crystal, space group, case, method, remark, result
Mg₂Au₃K, Cmcm, (110) facet, ML-r2SCAN, -, surface formation energy 0.60 J/m2
LaSe₂P, P4/nmm, -, ML-r2SCAN, -, compression modulus 63 GPa
Sb(0001) on Al2O3(0001) (corundum structure), -, -, ML-r2SCAN+rVV10 with HSE06 band edges, -, Schottky barrier height for electrons 5.50 eV
Si/Y₀.₇Zr₀.₃O₁.₆₅ interface, -, -, ML-r2SCAN with hybrid band edges, a learned potential made the glass; this method failed a lab check, conduction-band offset ΔEc (Y₀.₇Zr₀.₃O₁.₆₅ relative to Si) 1.61 eV
amorphous Sb20Ga15Ge14Te42Se9, -, -, ML-HSE06, a learned potential made the glass, estimated bandgap energy with band tails omitted 1.43 eV
Ga₁₂Tl₉Cs₃Te₁₆Se₈, P1, "interchange of one Tl atom and one Ga atom, charge: 0", ML-r2SCAN+rVV10, -, antisite pair formation energy (nearby sites) 1.14 eV
"HoHg (100) on MgO (100), lattice match 2", -, -, ML-r2SCAN+rVV10 with HSE06 band edges, this method failed a lab check; 4f levels left out, Schottky barrier height for electrons 1.65 eV
Er₆Gd₆Li₂O₂₃, C2/m, -, ML-r2SCAN, -, compression modulus 142 GPa